Estimated by a model fitted to DFT

With surrogate HSE, we obtain for a complex of a tantalum substitutional on silicon and a carbon substitutional on silicon in beta-silicon nitride (remark: shallow levels aren't counted) a (+2/+1) CTL above the VBM of 0.03 eV.
Calculations on a complex of a tantalum substitutional on gallium and an oxygen substitutional on phosphorus in zinc-blende gallium(III) phosphide with ML-predicted HSE (remark: shallow levels aren't counted) yield a (0/−1) CTL above the VBM of 1.59 eV.
Calculations on a complex of the potassium interstitial and nitrogen at a substitutional site in carbon (C) (Fd-3m) with surrogate HSE (remark: shallow levels aren't counted) yield a (+1/0) CTL above the VBM of 2.76 eV.
With surrogate HSE, we obtain for a complex of the vanadium interstitial and the chromium interstitial in diamond cubic silicon (Fd-3m) (remark: shallow levels aren't counted) a (+1/0) CTL above the VBM of 1.06 eV.
With ML-HSE, we obtain for Be on In's site next to Te on O's site in bixbyite In2O3 (Ia-3) (remark: shallow levels aren't counted) a (+5/+3) CTL above the VBM of 1.11 eV.
With ML-estimated HSE, we obtain for Ba on Si's site next to C on O's site in α-quartz SiO2 (P3221) (remark: shallow levels aren't counted) a (+3/+2) CTL above the VBM of 0.39 eV.
Calculations on a complex of a tantalum substitutional on aluminum and a chlorine substitutional on nitrogen in wurtzite aluminum nitride with ML-HSE (remark: shallow levels aren't counted) yield a (0/−1) CTL above the VBM of 5.38 eV.
Calculations on Ca on Sn's site next to interstitial Cu in rutile SnO2 (P42/mnm) with surrogate HSE (remark: shallow levels aren't counted) yield a (+2/+1) CTL above the VBM of 0.08 eV.